Estimates, from a fitted model

Columns: ML-estimated band gap [eV]; ML-estimated room-temperature thermal conductivity [W/(m K)]
La2 Mn2 O3 S2 = 1.74, 2.2
lithium bismuth selenide (LiBiSe$_2$) = 0.21, 0.8
O10 Si2 Sn1 Sr4 = 5.02, 1.6
Sr1.8La0.2RhO4 = 0.83, 1.6
AlN0.73Sb0.27 = 1.48, 14
K3 Pr1 S3 = 3.02, 1.4
rubidium niobium tin chloride (RbNbSnCl$_8$) = 2.71, 0.50
SbTe$_{0.9}$O$_{0.1}$Ru = 0.46, 5.0